Estimated by a model fitted to DFT

Compound, Space group, System, Method, Remark, Result
wurtzite GaN, P63mc, Hf on Ga's site next to Li on Ga's site, estimated HSE06, -, pair binding energy (energy cost of separating the pair) for (Hf_Ga-Li_Ga)^{•} formed from Hf_Ga^{•} + Li_Ga^{×} 0.29 eV
β-Si3N4, "P63/m, #176", complex of silicon on the nitrogen site and a beryllium interstitial defect, ML-estimated HSE06, shallow levels aren't counted, ε(-/3-) − Ev 5.56 eV
4H-SiC, -, complex of a gallium atom occupying a carbon lattice site and a manganese interstitial defect, ML-estimated HSE06, shallow levels aren't counted, ε(0/-) − Ev 2.81 eV
zinc blende GaP, -, complex of a nitrogen atom occupying a phosphorus lattice site and a niobium atom occupying a gallium lattice site, ML-estimated HSE06, shallow levels aren't counted, ε(0/-) − Ev 2.05 eV
Ir, Fm-3m, "Nb migration by the vacancy mechanism, fcc, on Ir's site, paired with a vacancy of Ir", ML-r²SCAN, -, migration barrier 2.43 eV
diamond-cubic Ge, Fd-3m, Lu on Ge's site next to N on Ge's site, surrogate HSE06, -, pair binding energy (energy cost of separating the pair) for (Lu_Ge-N_Ge)′′ formed from Lu_Ge′ + N_Ge′ 1.22 eV
beta-Ga2O3, C2/m, vacancy of Ga next to interstitial N, estimated HSE06, -, pair binding energy (energy cost of separating the pair) for (V_Ga-N_i)′′ formed from V_Ga′′′ + N_i^{•} 2.8 eV
tetragonal SrTiO3, I4/mcm, Ga on Ti's site next to interstitial N, ML-estimated HSE06, -, pair binding energy (energy cost of separating the pair) for neutral defects 1.73 eV
monoclinic HfO2, P21/c, Si on O's site next to a vacancy of O, ML-HSE06, -, pair binding energy (energy cost of separating the pair) for Fermi level in the middle of the gap 1.59 eV
diamond cubic Si, Fd-3m, interstitial H next to interstitial Mn, ML-predicted HSE06, shallow levels aren't counted, ε(+/0) − Ev 0.67 eV
ZrO2, P42/nmc, "N migration by the interstitial mechanism, tetragonal, charge +1", ML-predicted HSE06, -, migration barrier 1.57 eV
theta-Al2O3, "C2/m, #12", complex of a chromium interstitial defect and a hydrogen interstitial defect, estimated HSE06, -, pair binding energy (energy cost of separating the pair) for neutral defects 2.96 eV